To the reader: each result here is what a machine-learned model estimates the named functional would give, not a calculation or measurement. Some random noise has been added.

Q: What is the ML-HSE06 interstitial trapping energy (energy before capture minus energy after, neutral charge states throughout) for a cluster of one P substituted next to a vacancy in silicon with an interstitial Li atom attached? A: about 2.04 eV.
Going by ML-HSE06, the binding energy (cost of moving the two defects far apart, all species neutral) for the Cd-on-Si substitution adjacent to vanadium on the Si sublattice in Si (Fd-3m) should be 1.32 eV.
Estimated neutral binding energy (referenced to the two isolated neutral defects, positive if pairing is favoured) for the first-neighbour pair formed by the Na interstitial and Ga substituting for Ge in SiGe, ordered as zinc blende (the real alloy is random) (ML-HSE06): 1.5 eV.
What does ML-HSE06 give for the pair binding strength (energy by which the neutral pair lies below its separate neutral constituents) of In on the Si sublattice paired with the Nb_i defect at nearest-neighbour distance in Si (Fd-3m)? 1.5 eV.
If ML-HSE06 is used for a pair of adjacent defects in SiGe (F-43m) comprising the Ge monovacancy and Ba substituting for Si, the resulting neutral binding energy (referenced to the two isolated neutral defects, positive if pairing is favoured) is 2.6 eV.
ML-HSE06 predicts the pair binding energy (neutral charge states, negative if unbound) for Pd substituting for Si in the first coordination shell of B at a site normally held by Si in SiGe, ordered as zinc blende (the real alloy is random) to be about -0.1 eV.
According to ML-HSE06, the neutral-pair binding energy for the nearest-neighbour pair of the Ti interstitial and an interstitial Cu atom in Ge (Fd-3m) equals about 1.1 eV.
The ML-r2SCAN result for the bulk-to-interface transfer energy (dopant energy at the best interface site minus that in the semiconductor) of one Nb atom in an interstitial position at the interface of amorphous Al2O3 on Si(001) (remark: an idealized interface; a learned potential made the glass) is -0.5 eV.
In this work, the work of separation (relaxed separated slabs minus the joined interface, per unit area, with the impurity on its preferred side) for an interface holding 10.7 Cl atoms per square nanometre between Bi(0001) and N-ended TaN(10-12) (tungsten carbide structure) (remark: this method has passed no lab check, and failed one on pairs that react) at the ML-r2SCAN+rVV10 level is about 0.75 J/m².
The ML-HSE06 value of the interstitial trapping energy for the defect in germanium made by adding an extra B atom between lattice sites to the Sn2V cluster (remark: all defects neutral) is 5.14 eV.
Q: What is the ML-HSE06 total binding energy (fully separated minus clustered, neutral charge states throughout) for a single In2Te2V defect in Ge? A: 6.44 eV.
For a complex of the Ni interstitial and Au on the Ga sublattice at nearest-neighbour separation in GaAs, the binding energy (neutral pair relative to its separate neutral parts, positive if bound) at the ML-HSE06 level of theory is 1.67 eV.
ML-r2SCAN | an overlayer of Cu3Au(111) on rock salt-type SrO(001) with F at 0.15 monolayer coverage at the buried interface (remark: not checked against measurements) | work of separation (relaxed, with the impurity staying on whichever surface gives the lower energy) | 0.6 J/m²
Applied to S on the Si sublattice at the interface of Si(110) with an overlayer of PtSn4 (remark: an idealized interface), ML-r2SCAN gives the dopant segregation energy (positive if the dopant prefers the semiconductor interior to every interface site) as -2.4 eV.
Using ML-r2SCAN+rVV10, we find that the separation energy per unit area (after relaxation, impurity kept on the side that minimizes the energy) for an interface holding a sheet density of 7.4e14 O atoms per cm² between Sn(100) and W-ended WC(0001) (tungsten carbide structure) (remark: this method has passed no lab check, and failed one on pairs that react) is 1.0 J/m2.
[ML-r2SCAN] The relaxed separation energy per unit area for Ti(0001) bonded to Ga-ended 211 MAX-type Ti2GaC(0001) with 5.3 N atoms per square nanometre in between (remark: not checked against measurements) is 3.2 J/m².
